Sr5As4 [I4/mmm] by ML-r²SCAN => B_0 40.2 GPa
Zr5Se2Te4 [R-3m] by ML-r2SCAN+rVV10 => B_0 60 GPa
ZrAsO3 [P41212] by ML-r2SCAN+rVV10 => B_0 94 GPa
Fr2Na11Be16NbO25 [P-1] by ML-r²SCAN => B_0 78 GPa
HgInP2 [I-42m] by ML-r2SCAN+rVV10 => B_0 63 GPa
Ba2NdZn3Ga3Rh2 [P-6m2] by ML-r²SCAN => B_0 59 GPa
CaMgAmNbO6 [Pc] by ML-r²SCAN => B_0 153 GPa
FePt5Zn2 [I4/mmm] by ML-r²SCAN => B_0 221 GPa